Estimates, from a fitted model

For each compound: ML-estimated Debye temperature [K]; ML-estimated thermal conductivity [W m⁻¹ K⁻¹]; ML-estimated energy of formation [eV atom⁻¹]; ML-estimated highest Raman-active frequency [cm^-1]
SrNiSn₂ | 240 19 -0.53 208
SrOs₀.₁₂Fe₁.₈₈As₂Sn₀.₀₁₅ (space group I4/mmm, No. 139) | 260 2.4 -0.60 271
La₄Te₃ | 180 2.5 -1.50 149
Ir2MoI | 200 18 -0.21 246
Sn2As3Ag | 210 1.6 -0.04 228
NaI₀.₉Br₀.₁ | 170 1.1 -1.51 134
CoFe2Se2O | 250 2.3 -0.67 512
GdHg₂ | 170 13 -0.53 120
CsCo₂As₂ | 250 10 -0.41 310
Ba₀.₅₉₅Ca₀.₂₅₅Ru₄As₁₂ | 350 3.3 -0.45 312
As₃VSe₆ | 180 1.1 -0.31 317
CaIr₂Si₂ | 340 38 -0.92 438
Pt0.15Pb0.85Br2 | 120 0.38 -0.85 183
La₃Ir₄Si₁₃ | 400 16 -0.73 437
LiZnGaN₂ (space group P2₁/c, No. 14) | 580 10 -0.55 661
NbSe₁.₅₆S₀.₄₄ (space group P6₃/mmc, No. 194) | 230 4.8 -1.04 361
FePdSi | 350 6.2 -0.44 380
La₁₀Tb₃Co₂₉Si₄ | 270 2.7 -0.34 355
K₄Na₃Fe₃Si₂As₇ | 220 1.9 -0.48 447
Sr8Ga4.36Si41.64 (space group Pm-3n) | 430 9 -0.20 448
Zr₄LaMg₃O₁₂ | 590 3.0 -3.61 755
Ce3Ge4Ru4 | 270 2.9 -0.73 282
Mn3.02Ge0.98 | 380 9 -0.14 261
Ni2Sn | 310 30 -0.23 255